Machine-learning estimates, not calculations

We ran surrogate r2SCAN+rVV10 on a film of trigonal Ta₂C (0001) on cubic MgPd (111) and found that its interface separation energy is 3.71 J/m².
When a film of cubic ScAl₃ (110) on cubic KI (110) is calculated with surrogate r2SCAN+rVV10 (remark: this method failed a lab check: work of separation), the interface separation energy is 0.48 J/m².
We ran surrogate r2SCAN+rVV10 on a film of hexagonal ZrB₂ (10-11) on cubic ScPt (111) and found that its interface separation energy is 3.06 J/m².
When a film of hexagonal VB₂ (10-12) on cubic Rh (100) is calculated with surrogate r2SCAN+rVV10, the interface separation energy is 5.27 J/m².
We ran surrogate r2SCAN+rVV10 on a film of cubic PrPt₂ (110) on cubic YPtSb (110) (remark: this method failed a lab check: work of separation) and found that its interface separation energy is 2.44 J/m².
We ran surrogate r2SCAN+rVV10 on a film of cubic Cu₃Au (111) on cubic PtIn₂ (111) and found that its interface separation energy is 1.95 J/m².
When a film of hexagonal BaAg₅ (0001) on cubic V₃Sn (100) is calculated with surrogate r2SCAN+rVV10, the interface separation energy is 2.16 J/m².
We ran surrogate r2SCAN+rVV10 on a film of hexagonal Ti (0001) on monoclinic InTaO₄ (110) (remark: this method failed a lab check: work of separation) and found that its interface separation energy is 3.47 J/m².
We ran surrogate r2SCAN+rVV10 on P213 CoSi(110) on Fm-3m KI(110) (remark: this method failed a lab check: work of separation) and found that its interface separation energy is 0.38 J/m².
When a film of hexagonal YSi₂ (10-10) on cubic LaH₂ (110) is calculated with surrogate r2SCAN+rVV10, the interface separation energy is 1.38 J/m².
We ran surrogate r2SCAN+rVV10 on a film of tetragonal ThSiO₄ (110) on orthorhombic AlGaN₂ (110) [wurtzite (10-10)] and found that its interface separation energy is 1.26 J/m².
We ran surrogate r2SCAN+rVV10 on a film of rhombohedral NiTiO₃ (0001) on rhombohedral KLaTe₂ (10-11) and found that its interface separation energy is 0.84 J/m².